Output of a DFT surrogate for known or invented materials (not simulated directly):

With ML-r2SCAN+rVV10, we obtain for Ca2CdAsP (#117) an electron band mass of 0.240 m_0.

With ML-GGA-PBEsol, we obtain for the (11-20) face of CaCu8In3 (#160) an electron work function of 4.05 eV.

Calculations on α-Mg3Sb2(0001) with a cubic Ir(100) overlayer with ML-r2SCAN+rVV10 (remark: this method failed a lab check) yield a work of separation (WoS) of 2.88 J/m².

With ML-r2SCAN+rVV10 with HSE06 band edges, we obtain for Rh(111) bonded to Na2O(110) an n-type barrier height of 1.14 eV.

Calculations on amorphous SiO2/HfO2 with an oxide layer of 75% Ho and 25% Al with ML-r²SCAN (remark: a learned potential made the glass; this method failed a lab check; the HfO2 is largely crystalline) yield a Vt shift of -0.263 V.

Calculations on AgCuHgSnTe4 (#82) with ML-r2SCAN+rVV10 yield a bulk modulus B of 47.5 GPa.

With ML-r2SCAN+rVV10, we obtain for Cs4SrBr6 (R-3c) an estimated bandgap of 4.95 eV.

With ML-r2SCAN+rVV10, we obtain for 1L BiOCl in contact with Ti2CCl2 an unrelaxed interfacial cleavage energy of 0.22 J/m².

Calculations on a-Si0.8Pr0.2O1.9 on GaN with ML-r2SCAN with hybrid band edges (remark: a learned potential made the glass; this method failed a lab check; 4f levels left out) yield a conduction band offset (insulator minus the semiconductor) of 3.47 eV.

Calculations on BaTi2F10 (#15) with ML-r²SCAN yield a hole effective mass of 19.0 m_0.

With ML-r²SCAN, we obtain for the (10-1) face of Y(CN2)F (#11) (from the bulk band edges) an ionization energy of 6.10 eV.

With ML-r²SCAN, we obtain for LaAl3C3 (#160) an εs of 37.0.

Calculations on the tetragonal AgLaOS(001)/tetragonal Cu2CdSiTe4(103) interface, fit 2 with ML-r2SCAN+rVV10 with HSE06 band edges yield a valence-band edge of the film above that of the substrate of -0.26 eV.

With ML-r2SCAN+rVV10, we obtain for two-layer ReCl3 (remark: this method failed a lab check) a reversible work of separation per unit interface area of 0.219 J/m².

With ML-r2SCAN on a learned potential's paths, we obtain for interstitial B diffusion in PrCo2B2 (#139) (path: the easiest) an Em of 2.12 eV.

Calculations on amorphous 71SiO2–17ZrO2–12GeO2 (mol%) with ML-r2SCAN+rVV10 (remark: a learned potential made the glass) yield a formation energy per atom (E_form) of -2.91 eV atom⁻¹.